Approximate values: calculated results with some random noise added.

The transition level above valence band (+1/0) obtained with approximate r2SCAN meta-GGA for Fe on Ga's site next to interstitial H in wurtzite GaN (P63mc) is about 1.03 eV.
The approximate HSE06 + spin-orbit coupling value of the hole barrier from the first layer into the second for the interface of MgTe₀.₉₃₇₅S₀.₀₆₂₅ with Mg₀.₂₅Cd₀.₇₅Te grown on CdTe(001) is about -0.50 eV.
Checked the approximate r2SCAN with HSE06 band edges hole barrier for a crystalline Zr₃AlN₄ gate electrode on a-Al₂O₃, interfacial oxygen 2 nm⁻² (remark: a learned potential made the glass; doubtful) and got 5.3 eV.
As for the complex formed by a nitrogen dopant on an oxygen site and a fluorine dopant on an oxygen site (NO–FO) in HZO (HfZrO₄) (Pc, ordered alloy structure) (remark: the host may rearrange around F_O–N_O(+6); F_O–N_O(+6) may not be converged), the transition level above valence band (+6/+4) with approximate HSE06 hybrid DFT comes out at about 1.34 eV.
According to approximate HSE06 + spin-orbit coupling, the hole barrier from the first layer into the second for the interface of GaAs with Ga₀.₅₆₂₅In₀.₄₃₇₅As grown on GaAs(001) equals -0.16 eV.
Based on approximate HSE06 hybrid DFT, the metastable transition level above valence band (+5/+4) for the complex formed by a carbon dopant on an oxygen site and an aluminum dopant on a zirconium site (CO–AlZr) in HZO (HfZrO₄) (Pc, ordered alloy structure) (remark: the host may rearrange around Al_Zr–C_O(+5); Al_Zr–C_O(+5) may not be converged) is estimated at 2.6 eV.
Next is the Si₀.₇₅Ge₀.₂₅/Si(001) heterojunction with F incorporated interstitially at the interface (sheet concentration of 1.69×10¹⁴ atoms/cm²) (remark: the alloy is an ordered stand-in), where approximate HSE06 hybrid DFT puts the partition energy (inside Si0.75Ge0.25 less inside Si) at about -0.06 eV.
The approximate r2SCAN+rVV10 number for the unrelaxed work of separation of GaS monolayer supported on Bi (01-12) is 0.30 J/m².
The approximate HSE06 + spin-orbit coupling functional places the hole barrier from the first layer into the second for the interface of InP₀.₅₆₂₅As₀.₄₃₇₅ with In₀.₇₅Ga₀.₂₅As₀.₅P₀.₅ grown on InP(001) at about -0.11 eV.
